| crystal | space group | theory | lowest Drude plasma frequency [eV] |
|---|---|---|---|
| Y2NiSi2 | P4/mbm | ML-r2SCAN | 2.03 |
| AlPdTi2 | P4/mmm | ML-r2SCAN | 3.79 |
| AlV3B4 | Pmmm | ML-r2SCAN | 2.29 |
| Ca8GeP5 | I-4 | ML-r2SCAN+rVV10 | 1.39 |
| ScMgNi | C2/m | ML-r2SCAN | 3.36 |
| RhPd3Ga8Zr8 | P4/mbm | ML-r2SCAN | 1.56 |
| SnRhLa | P-62m | ML-r2SCAN | 2.47 |
| Sc4GeTe2S | P2/m | ML-r2SCAN+rVV10 | 2.35 |
| Ga2Zr4C | Pmmm | ML-r2SCAN | 2.14 |
| VCo3Te4 | Pmmm | ML-r2SCAN | 0.74 |
| Ni4ScSi | Cmmm | ML-r2SCAN | 3.97 |
| CaPt2Pr2 | P4/mbm | ML-r2SCAN | 2.99 |